Machine-learning estimates, not calculations

surrogate HSE06 gives a defect pair of a Se dopant on a Si site and a K interstitial in 4H-SiC [P63mc] (remark: shallow levels aren't counted) a transition level ε(−/0) measured from the VBM of 3.07 eV.
ML-HSE06 gives a defect pair of a Hf dopant on an Y site and an I dopant on an O site in C-type Y2O3 (remark: shallow levels aren't counted) a transition level ε(2+/3+) measured from the VBM of 0.33 eV.
ML-predicted HSE06 gives W(i) diffusion in wurtzite GaN [P63mc] (q=+1) a migration barrier of 1.19 eV.
ML-predicted HSE06 predicts that a defect pair of a F dopant on an O site and a Li interstitial in alpha-quartz SiO2 [P3221] (remark: shallow levels aren't counted) has a transition level ε(2−/0) measured from the VBM of 7.66 eV.
ML-HSE06 gives a defect pair of an As-on-Ga antisite defect and a Cl interstitial in zinc-blende GaAs [F-43m] a binding energy (isolated defects minus complex) for neutral defects of 1.03 eV.
surrogate HSE06 gives Li on Al's site next to Si on Al's site in α-Al2O3 [R-3c] a binding energy (isolated defects minus complex) for (Li(Al)-Si(Al))^{+} from Li(Al)^{0} + Si(Al)^{+} of 0.48 eV.
estimated HSE06 predicts that a defect pair of a Se dopant on an O site and a Zr dopant on a Hf site in monoclinic HfO2 (remark: shallow levels aren't counted) has a transition level ε(2+/4+) measured from the VBM of 1.15 eV.
surrogate HSE06 predicts that a defect pair of a Ta dopant on a Zr site and a Cr interstitial in monoclinic ZrO2 [P21/c] has a binding energy (isolated defects minus complex) for neutral defects of 0.5 eV.
ML-estimated HSE06 gives Cu(i) diffusion in ordered ferroelectric Hf0.5Zr0.5O2 [Pc] (q=0) a migration barrier of 1.21 eV.
ML-predicted HSE06 predicts that a defect pair of a Hf dopant on a Zn site and a Zr dopant on a Zn site in sphalerite (ZnS) has a binding energy (isolated defects minus complex) for (Hf(Zn)-Zr(Zn))^{4+} from Hf(Zn)^{2+} + Zr(Zn)^{2+} of -1.56 eV.
surrogate HSE06 gives a defect pair of a Li interstitial and a N interstitial in diamond cubic Si [Fd-3m] a binding energy (isolated defects minus complex) for Fermi energy at the conduction band edge of 1.37 eV.
ML-estimated HSE06 predicts that a defect pair of an Al dopant on a Cu site and an Y dopant on a Cu site in cuprite Cu2O has a binding energy (isolated defects minus complex) for (Al(Cu)-Y(Cu))^{2+} from Al(Cu)^{+} + Y(Cu)^{+} of -0.02 eV.
ML-estimated HSE06 predicts that a defect pair of a Mn interstitial and a Mn interstitial in C [Fd-3m] has a binding energy (isolated defects minus complex) for Fermi energy at the conduction band edge of 2.35 eV.
ML-predicted r2SCAN gives W(i) diffusion in bixbyite Sc2O3 [Ia-3] (q=+2) a migration barrier of 2.31 eV.
ML-predicted HSE06 gives a defect pair of a Ga dopant on a Si site and a Ge dopant on a Si site in beta-Si3N4 [P63/m] a binding energy (isolated defects minus complex) for neutral defects of -0.02 eV.
surrogate HSE06 gives a defect pair of a B-site vacancy and a Cl interstitial in c-BAs a binding energy (isolated defects minus complex) for Fermi energy at the conduction band edge of 1.52 eV.